Surrogate-model predictions

1. monoclinic HfO2, single I atom replacing O in the first coordination shell of interstitial N: ML-predicted HSE06 energy gain upon I_O(+1) + N_i(-1) → I_O–N_i(0) 0.65 eV